Surrogate-model predictions

compound & functional & remark & result \\
\hline
Sn-terminated CaSnO3 (010) with a Cu (001) overlayer & ML-predicted r²SCAN+rVV10 & this method failed a lab check: a work of adhesion's change between two substrates & separation work 1.7 J/m2 \\
Cu (111) deposited on K2MgH4 (001) & ML-predicted r²SCAN+rVV10 & this method failed a lab check: work of separation & ideal work of separation (W_sep) 0.5 J/m2 \\
NdAlO3 (0001) deposited on InSe (0001) [P63/mmc] & ML-predicted r²SCAN+rVV10 & - & ideal work of separation (W_sep) 0.4 J/m2 \\
ZrS (001) deposited on hexagonal GaN (10-10) & ML-predicted r²SCAN+rVV10 & this method failed a lab check: work of separation & ideal work of separation (W_sep) 1.3 J/m2 \\
baddeleyite-type HfO2 (−111) with a Re (0001) overlayer & ML-predicted r²SCAN+rVV10 & this method failed a lab check: a work of adhesion's change between two substrates & separation work 1.5 J/m2 \\
Fm-3m LaS(100) on I4/mmm BaO2(001) & ML-predicted r²SCAN+rVV10 & this method failed a lab check: work of separation & ideal work of separation (W_sep) 1.1 J/m2 \\
Pnma IrGe(011) on Fm-3m Rh(100) & ML-predicted r²SCAN+rVV10 & - & ideal work of separation (W_sep) 3.6 J/m2 \\
AlP (110) deposited on La2TiO5 (100) & ML-predicted r²SCAN+rVV10 & - & ideal work of separation (W_sep) 2.3 J/m2 \\